Estimates, from a fitted model

Columns: ML-estimated band gap E_g [eV]; ML-estimated melting temperature T_m [K]; ML-estimated polycrystalline bulk modulus [GPa]
indium rubidium selenide In1.5Rb0.45Se2.55, 2.06 1100 21.4
Ba(SmSe2)2, 2.14 1815 53
BeCu2GeS4, 2.47 1335 95
beryllium zinc oxide Be0.6Zn0.4O, 5.90 1925 179
calcium gallium osmium oxide Ca2GaOsO6, 1.56 1853 170
Hf2BeSe4O17, 4.94 1083 54
Zn(ClO3)2, 6.94 466 20.9
Na4Ba4B8PtO20, 2.80 1274 56
Cs2Na2Pr2Se2S3, 2.72 1308 28.9
BaHfS0.33Se2.67, 1.49 1751 62
Gd2K2Sb2S9, 1.97 1067 30.5
Ca4BeCrO8, 2.35 1751 103
Ca2Ho0.94Er0.06TaO6, 4.69 2611 151
Ag2HgGeTe4, 0.39 847 42.4
ZnB2O0.62Se3.38, 3.15 1066 52
lithium magnesium beryllium arsenide LiMg0.7Be0.3As, 1.58 1465 47.8